Estimated by a model fitted to DFT

When Zr₅Al₃C(10-11) on top of TiO(001) is calculated with ML-r2SCAN+rVV10, the work of separation is 2.9 J/m².
When PdCoO₂(0001) on top of CuAu(001) is calculated with ML-r2SCAN+rVV10, the work of separation is 4.02 J/m².
When the Pb(111)/YSi(111) interface is calculated with ML-r2SCAN+rVV10 (remark: this method has passed no lab check, and failed one on pairs that react), the work of separation is 1.17 J/m².
When CoSi₂(111) on top of TaNi₂(110) is calculated with ML-r2SCAN+rVV10, the work of separation is 4.21 J/m².
When BaAl₂O₄(0001) on top of CaI₂(0001) is calculated with ML-r2SCAN+rVV10, the work of separation is 0.24 J/m².
When R-3m Sb2Te3(0001) on P3121 GeO2(10-10) is calculated with ML-r2SCAN+rVV10, the work of separation is 0.56 J/m².
When Fe₃Al(100) on top of RbHoS₂(0001) is calculated with ML-r2SCAN+rVV10 (remark: this method failed a lab check: work of separation), the work of separation is 0.29 J/m².
When the Ru(0001)/Mo-terminated SrMoO₃(001) interface is calculated with ML-r2SCAN+rVV10 (remark: this method has passed no lab check, and failed one on pairs that react), the work of separation is 3.02 J/m².